Machine-learning estimates, not calculations

[surrogate HSE06] monoclinic HfO2 [P21/c], single Re atom replacing Hf and La substituting for Hf on neighbouring sites: reaction energy gain for La_Hf(-1) + Re_Hf(-1) → La_Hf–Re_Hf(-2) = 0.08 eV
[ML-estimated HSE06] monoclinic ZrO2, vacancy left by a missing Zr atom and substitutional Se on the O site on neighbouring sites: complex binding energy for total charge -4 = 1.63 eV
[ML-predicted hybrid DFT (HSE06)] Si, vanadium interstitial defect neighboring a lithium interstitial defect (remark: shallow levels aren't counted): transition level above valence band (+1/0) = 0.89 eV
[surrogate HSE06] zinc-blende GaAs, N on As's site next to W on Ga's site (remark: shallow levels aren't counted): ε(0/-1) − E_V = 1.2 eV